# Approximate values from a learned model for materials that may not exist (not first-principles results)

We ran ML-r2SCAN+rVV10 on Im-3m Na(100) on P4/nmm LaOF(101) (remark: this method failed a lab check) and found that its work per unit area to separate the interface into two free surfaces is 0.41 J/m².
When Ca (111)/CuInTe2 (110), fit 2 is calculated with ML-r2SCAN+rVV10 (remark: this method failed a lab check), the work per unit area to separate the interface into two free surfaces is 1.74 J/m².
We ran ML-r2SCAN+rVV10 on Mo3B2 (201)/B (11-20) (remark: this method failed a lab check) and found that its work per unit area to separate the interface into two free surfaces is 3.64 J/m².
When WN (0001)/YVO4 (100) is calculated with ML-r2SCAN+rVV10 (remark: this method failed a lab check), the work per unit area to separate the interface into two free surfaces is 2.10 J/m².
When P63mc CdBr2(0001) [4H polytype] on F-43m BN(111)B is calculated with ML-r2SCAN+rVV10 (remark: this method failed a lab check), the work per unit area to separate the interface into two free surfaces is 0.25 J/m².
When bcc W (110)/SnTe (110), fit 2 is calculated with ML-r2SCAN+rVV10 (remark: this method failed a lab check), the work per unit area to separate the interface into two free surfaces is 2.29 J/m².
When SnO2 (101)/Bi2Al4O9 (010), fit 4 is calculated with ML-r2SCAN+rVV10 (remark: this method failed a lab check), the work per unit area to separate the interface into two free surfaces is 0.67 J/m².
When P63/mmc Er(0001) on Pm-3m LaAlO3(110) is calculated with ML-r2SCAN+rVV10 (remark: this method failed a lab check), the work per unit area to separate the interface into two free surfaces is 2.18 J/m².
When RbNdS2 (10-14)/WS2 (0001) is calculated with ML-r2SCAN+rVV10 (remark: this method failed a lab check), the work per unit area to separate the interface into two free surfaces is 0.33 J/m².
We ran ML-r2SCAN+rVV10 on Pbam Y4C5(100) on I-42d AgGaTe2(103) (remark: this method failed a lab check) and found that its work per unit area to separate the interface into two free surfaces is 1.57 J/m².
When ZrGe2 (021)/SiGe (110) is calculated with ML-r2SCAN+rVV10 (remark: this method failed a lab check), the work per unit area to separate the interface into two free surfaces is 1.82 J/m².
We ran ML-r2SCAN+rVV10 on HfSiS (001)/TaSi2 (10-11) (remark: this method failed a lab check) and found that its work per unit area to separate the interface into two free surfaces is 0.85 J/m².
We ran ML-r2SCAN+rVV10 on Sr2Ta2O7 (010)/Sr2SnS4 (010) (remark: this method failed a lab check) and found that its work per unit area to separate the interface into two free surfaces is 0.79 J/m².
When CdCl2 (0001)/AlInP2 (100) [zincblende (110)] is calculated with ML-r2SCAN+rVV10 (remark: this method failed a lab check), the work per unit area to separate the interface into two free surfaces is 0.18 J/m².
We ran ML-r2SCAN+rVV10 on Fm-3m MgS(100) on R-3m Bi2Te2S(0001) (remark: this method failed a lab check) and found that its work per unit area to separate the interface into two free surfaces is 0.28 J/m².
We ran ML-r2SCAN+rVV10 on ZnF2 (100)/BaS3 (001) (remark: this method failed a lab check) and found that its work per unit area to separate the interface into two free surfaces is 0.70 J/m².
We ran ML-r2SCAN+rVV10 on Pd2Si (11-21)/β-W (110) (remark: this method failed a lab check) and found that its work per unit area to separate the interface into two free surfaces is 4.44 J/m².
When Pbcm PbO(100) on P63/mmc Al5C3N(0001) is calculated with ML-r2SCAN+rVV10 (remark: this method failed a lab check), the work per unit area to separate the interface into two free surfaces is 0.40 J/m².
When Li3NbO4 (110)/c-BN (110) is calculated with ML-r2SCAN+rVV10 (remark: this method failed a lab check), the work per unit area to separate the interface into two free surfaces is 1.05 J/m².
We ran ML-r2SCAN+rVV10 on YI3 (0001)/SnS2 (0001), fit 2 (remark: this method failed a lab check) and found that its work per unit area to separate the interface into two free surfaces is 0.18 J/m².
We ran ML-r2SCAN+rVV10 on LaCu2 (0001)/Li2ZrF6 (10-10) (remark: this method failed a lab check) and found that its work per unit area to separate the interface into two free surfaces is 0.47 J/m².
We ran ML-r2SCAN+rVV10 on Te (10-10)/Li2AgSb (100) (remark: this method failed a lab check) and found that its work per unit area to separate the interface into two free surfaces is 0.77 J/m².
When hexagonal C (0001)/Ti2GaN (10-10) is calculated with ML-r2SCAN+rVV10 (remark: this method failed a lab check), the work per unit area to separate the interface into two free surfaces is 0.39 J/m².
When Fm-3m Au(111) on Pm-3m CsPbCl3(100) is calculated with ML-r2SCAN+rVV10 (remark: this method failed a lab check), the work per unit area to separate the interface into two free surfaces is 0.53 J/m².